Estimates for ideal, clean interfaces

{"formula": "tetragonal SnO2(110) with a cubic AlAs(110) overlayer", "xc": "ML-predicted r2SCAN+rVV10", "separation work [J/m^2]": 1.6}
{"formula": "rock-salt MgO(100) with a monoclinic CaGa4O7(20-1) overlayer", "xc": "ML-predicted r2SCAN+rVV10", "separation work [J/m^2]": 1}
{"formula": "cubic RuAl(100) with a hexagonal PtSn(10-10) overlayer", "xc": "ML-predicted r2SCAN+rVV10", "separation work [J/m^2]": 3.3}
{"formula": "rhombohedral RbSmO2(10-14) with an orthorhombic SrSn(111) overlayer", "xc": "ML-predicted r2SCAN+rVV10", "remark": "this method failed a lab check: work of separation", "separation work [J/m^2]": 0.5}
{"formula": "cubic Ho2O3(110) with a rhombohedral MoS2(0001) overlayer", "xc": "ML-predicted r2SCAN+rVV10", "separation work [J/m^2]": 0.5}
{"formula": "orthorhombic SrNbO3(010) with a tetragonal VNi3(001) overlayer", "xc": "ML-predicted r2SCAN+rVV10", "separation work [J/m^2]": 3}
{"formula": "Pm-3n W(111) on P63mc CuI(10-10)", "xc": "ML-predicted r2SCAN+rVV10", "remark": "this method failed a lab check: work of separation", "separation work [J/m^2]": 2.2}
{"formula": "tetragonal ZrS(001) with a D03 LaMg3(110) overlayer", "xc": "ML-predicted r2SCAN+rVV10", "separation work [J/m^2]": 1}